# Predictions of a model fitted to DFT for known or invented materials (not simulated directly)

BaY2F8 in P4/mmm | ML-r2SCAN + spin-orbit coupling | spin splitting ΔCB: 0.0 meV
Sn₃Al₃La₂ in Pmmm | ML-r2SCAN | imaginary part of the dielectric constant due to interband transitions at 0.5 eV: 94